{"formula": "W2C", "sg": "I41/amd", "case": "neutral W vacancy, W-rich", "xc": "ML-r²SCAN", "ΔEf [eV]": 1.11}
{"formula": "cubic PdPtIn2", "sg": "Fm-3m", "case": "neutral Pd vacancy defect, Pd-rich regime", "xc": "ML-r²SCAN", "ΔEf [eV]": 0.41}
{"formula": "tetragonal BiGeTaO6", "sg": "P42nm", "case": "neutral Ta vacancy defect, Ta-rich regime", "xc": "ML-r²SCAN", "ΔEf [eV]": 14.82}
{"formula": "hexagonal Sr5In5Sn", "sg": "P-6m2", "case": "neutral Sn vacancy defect, Sn-rich regime", "xc": "ML-r²SCAN", "ΔEf [eV]": 2.23}
{"formula": "trigonal Ti13Mo3N16", "sg": "P3m1", "case": "neutral N vacancy defect, N-rich regime", "xc": "ML-r²SCAN", "ΔEf [eV]": 0.87}
{"formula": "rhombohedral Zr4CuHf2N", "sg": "R-3m", "case": "neutral N vacancy defect, N-rich regime", "xc": "ML-r²SCAN", "ΔEf [eV]": 4.28}
{"formula": "hexagonal MoAuAl", "sg": "P63/mmc", "case": "neutral Mo vacancy defect, Mo-rich regime", "xc": "ML-r²SCAN", "ΔEf [eV]": 0.53}
{"formula": "trigonal Ti9GeS16", "sg": "P-3m1", "case": "neutral Ge vacancy defect, Ge-rich regime", "xc": "ML-r²SCAN", "ΔEf [eV]": -0.03}